Rough figures, taken from calculations and perturbed at random

wurtzite ZnO [P63mc], interstitial H next to interstitial H by approximate HSE06 => charge-state transition level (0/2+) referenced to the VBM 1.98 eV
alpha-quartz silicon(IV) oxide, Ge(Si)-C(O) by approximate HSE06 (remark: C_O–Ge_Si can rearrange into a lower defect) => pair binding energy (energy cost of separating the pair) for neutral pair from neutral constituents 0.32 eV
polar orthorhombic hafnium(IV) oxide [Pca21], S(i) migration, -2 charge state by approximate r2SCAN => ΔE_m ([0 0 1] direction) 0.88 eV
bixbyite diindium trioxide [Ia-3], N(O)-Hf(In) by approximate HSE06 (remark: Hf_In–N_O(+5) has rearranged away from the named sites; Hf_In–N_O(+5) may not be converged; Hf_In–N_O(+3) has rearranged away from the named sites) => charge-state transition level (3+/5+) referenced to the VBM 0.57 eV
β-gallium sesquioxide [C2/m], Ge(Ga)-Fe(Ga) by approximate HSE06 => pair binding energy (energy cost of separating the pair) for (Fe(Ga)–Ge(Ga))^{•} from Fe(Ga)^{×} + Ge(Ga)^{•} 0.11 eV
cubic diamond (carbon), P(C)-N(C) by approximate HSE06 => charge-state transition level (0/+) referenced to the VBM 3.12 eV
hafnium zirconate [Pc], W(Hf)-F(O), ordered alloy structure by approximate HSE06 => pair binding energy (energy cost of separating the pair) for Fermi energy at mid-gap -0.48 eV
wurtzite gallium mononitride [P63mc], Sn(i) migration, +2 charge state by approximate HSE06 => 2D migration barrier in the (0 0 1) plane 1.42 eV
boron nitride [F-43m], V(B) center by approximate HSE06 => charge-state transition level (0/+) referenced to the VBM 0.39 eV
zinc-blende cadmium(II) telluride, H(i)-V(Te) by approximate HSE06 => charge-state transition level (+/3+) referenced to the VBM 0.13 eV
α-aluminum(III) oxide [R-3c], Zn(Al)-Ti(Al) by approximate HSE06 => pair binding energy (energy cost of separating the pair) for (Ti(Al)–Zn(Al))^{•} from Ti(Al)^{•} + Zn(Al)^{×} 0.42 eV
orthorhombic disilicon dinitride oxide [Cmc21], vacancy-mediated F diffusion on the N sublattice, +3 charge state by approximate HSE06 (remark: r2SCAN's barrier changed by -0.31 eV from the smaller supercell to the larger, so it may not be converged in the cell's size; The guest and the vacancy have formal charges of one sign, so they may repel, and be kept together only by the definition; At the highest saddle the closed shell isn't the lowest electronic state) => ΔE_m ([0 1 0] direction) 4.21 eV